Estimated by a model fitted to DFT

Crystal, Theory, Remark, Interfacial work of separation [J m-2]
Ba(110)/α-cristobalite-type SiO₂(001) interface, ML-estimated r2SCAN+rVV10, this method failed a lab check: a work of adhesion's change between two substrates, 2.75
cubic SrO(100)/corundum-type Mg₄Nb₂O₉(0001) interface, ML-estimated r2SCAN+rVV10, -, 1.3
TiSi₂(001) [Fddd]/cubic Rb₂S(111) interface, ML-estimated r2SCAN+rVV10, this method failed a lab check: work of separation, 0.44
L21 Co₂FeGa(100)/tetragonal CuAu(001) interface, ML-estimated r2SCAN+rVV10, -, 4.52
P-62m TaN(11-20) on P4/nmm BiOBr(001), ML-estimated r2SCAN+rVV10, this method failed a lab check: work of separation, 0.19
P63/mmc Mg(10-11) on P42/mnm CrO2(110), ML-estimated r2SCAN+rVV10, -, 3.39
CsCl-type LiTl(111)/ilmenite-type CaSnO₃(0001) interface, ML-estimated r2SCAN+rVV10, this method failed a lab check: work of separation, 1.22
hexagonal SrAg₅(0001)/trigonal GaAsO₄(0001) interface, ML-estimated r2SCAN+rVV10, this method failed a lab check: work of separation, 2.07
fcc Au(111)/tetragonal Sm₂O₂Te(101) interface, ML-estimated r2SCAN+rVV10, this method failed a lab check: work of separation, 1.03
TaN(112̄0) [P6̄m2]/orthorhombic SrSn(010) interface, ML-estimated r2SCAN+rVV10, -, 2.16
tetragonal AgAlSe₂(110)/trigonal SrGeTeO₆(112̄0) interface, ML-estimated r2SCAN+rVV10, -, 1.28
trigonal Co₂AlSi₂(0001)/cubic CoGa(111) interface, ML-estimated r2SCAN+rVV10, -, 5.34